Estimates, from a fitted model

# ML-estimated Debye temperature [K]; ML-estimated formation enthalpy per atom [eV/atom]
B<sub>4</sub>N = 1400, -0.45
NiTaS<sub>3</sub> = 264, -0.9
ZrAs<sub>0.87</sub>S<sub>1.13</sub> = 375, -1.4
GaTb<sub>2</sub>O<sub>2</sub> = 327, -2.7
HoCr4Ge8 = 414, -0.23
DyFeB4 = 726, -0.62
Ti5Fe0.1Sb2.9 (I4/mcm) = 303, -0.63
BaSn<sub>2.5</sub>In<sub>0.5</sub> = 179, -0.53
MnHoSi<sub>3</sub> = 437, -0.54
Bi<sub>2</sub>Ba = 142, -0.76
Pd<sub>2</sub>SrS<sub>2</sub> = 259, -1.0
Mn<sub>7</sub>Si<sub>2</sub>B<sub>6</sub> = 703, -0.42
Ge<sub>3</sub>Mo<sub>4</sub>Au = 352, -0.12
SnAlSm = 326, -0.66
Au<sub>3</sub>Ga<sub>2</sub>Pr (P6/mmm, hexagonal) = 206, -0.58
La(FeNi)2 (P4/nmm) = 252, -0.17
Gd<sub>3</sub>Ge<sub>4</sub>Pd<sub>4</sub> = 261, -0.9
PdGa<sub>3</sub>Sr = 272, -0.64
CsRb3Nd2Te5 = 138, -1.5
ZnSr<sub>2</sub>As<sub>2</sub> = 272, -1.0
K<sub>2</sub>Sb<sub>2</sub>Ru<sub>2</sub>O = 204, -0.70
Cd<sub>2</sub>CaN<sub>2</sub> = 377, -0.33
GaSe<sub>2</sub> = 208, -0.61
Pd<sub>6</sub>Ca<sub>4</sub>P<sub>3</sub> = 266, -1.0